# A fitted model's guesses for known or invented materials

Q: What does ML-HSE06+D3 give for SiTi₁₅O₃₂ (No. 8)?
A: The predicted band gap E_g is 3.90 eV.

Q: What does ML-r2SCAN give for CrSi₄P₄ (No. 1)?
A: The plasma frequency ω_p is 1.49 eV.

Task: estimate the ML-r2SCAN result for a single Pd ↔ Ti site swap in Hf₂TiPd (No. 123) (charge: 0).
Answer: close anti-site pair energy 0.72 eV

Task: estimate the ML-r2SCAN with HSE06 band edges result for the Cr₃Ga/AlN(0001) metal-semiconductor junction (remark: this method failed a lab check).
Answer: φ_Bn 2.31 eV

Q: What does ML-r2SCAN+rVV10 give for ScInSnCl₆ (2-1-12) (No. 149)?
A: The ionisation energy is 6.39 eV.

Task: estimate the ML-r2SCAN result for YMn₂Ni₈ (No. 12).
Answer: ΔE_f -0.18 eV/atom

Task: estimate the ML-r2SCAN result for Pd₃Nb (100) (No. 139).
Answer: surface energy per unit area 2.09 J/m2

Task: estimate the ML-r2SCAN result for the (122) surface of TlPbLaGe3O9 (P-1).
Answer: ionisation energy 6.11 eV

Q: What does ML-r2SCAN give for Sc2Mn17C2 (C2/m)?
A: The modulus of rigidity is 74 GPa.

Q: What does ML-r2SCAN+U+rVV10 give for S₂Tc₂O₁₃ (No. 29)?
A: The ΔE_f is -1.33 eV/atom.

Task: estimate the ML-r2SCAN result for Ca2YZn4S3 (R32).
Answer: modulus of rigidity 33.2 GPa

Q: What does ML-r2SCAN+rVV10 give for Ni(111) bonded to YTaO₄(010) (M′-fergusonite structure) (remark: this method failed a lab check)?
A: The interfacial work of separation is 0.92 J/m2.

Task: estimate the ML-r2SCAN+rVV10 result for a single Ni ↔ Bi site swap in La₃Ni₃Bi (No. 176) (charge: 0).
Answer: close anti-site pair energy 2.55 eV

Q: What does ML-r2SCAN+rVV10 give for Cr(110) bonded to CdF₂(110) (fluorite structure) (remark: this method failed a lab check)?
A: The interfacial work of separation is 2.18 J/m2.

Q: What does an ML model of a dielectric-dependent hybrid+SOC give for the La₀.₅Y₀.₅ScO₃/LaAl₀.₅Y₀.₅O₃ heterojunction on PbZr₀.₇₅Sn₀.₂₅O₃(001) (remark: this method failed a lab check)?
A: The conduction band offset ΔE_c (positive if lower in La₀.₅Y₀.₅ScO₃) is 0.42 eV.

Q: What does ML-HSE06 give for AlSnTaO₆ (No. 43)?
A: The predicted band gap E_g is 4.35 eV.